Estimated by a model fitted to DFT

2H-WS2 [P63/mmc], Ni-S pair (Ni_i–S_i)
functional: surrogate HSE
binding energy (positive if they attract) (Ni_i(0) + S_i(0) → Ni_i–S_i(0)): 0.4 eV

anatase TiO2 [I41/amd], As-N pair (As_Ti–N_i)
functional: ML-predicted HSE
binding energy (positive if they attract) (As_Ti(+1) + N_i(-1) → As_Ti–N_i(0)): 0.54 eV

β-Ga2O3 [C2/m], Nb on Ga's site next to interstitial H
functional: ML-estimated HSE
binding energy (positive if they attract) (between neutral defects): 0.12 eV

tetragonal SrTiO3 [I4/mcm], Cu on Sr's site next to interstitial Cr
functional: ML-HSE
remark: shallow levels aren't counted
transition level above valence band (+2/+1): 1.77 eV

InGaZnO4 [P2/m], As on In's site next to Be on Ga's site, an ordered alloy
functional: surrogate HSE
binding energy (positive if they attract) (Fermi level at mid-gap): 0.74 eV

bixbyite In2O3, Zn-Cl pair (Zn_In–Cl_i)
functional: ML-estimated HSE
binding energy (positive if they attract) (Zn_In(-1) + Cl_i(+1) → Zn_In–Cl_i(0)): 0.93 eV

diamond cubic Si [Fd-3m], Pd-Si pair (Pd_Si–Si_i)
functional: estimated HSE
remark: shallow levels aren't counted
transition level above valence band (+2/+1): 0.15 eV

corundum (Al2O3), Hf-Sr pair (Hf_Al–Sr_Al)
functional: surrogate HSE
binding energy (positive if they attract) (Hf_Al(+1) + Sr_Al(-1) → Hf_Al–Sr_Al(0)): 0.78 eV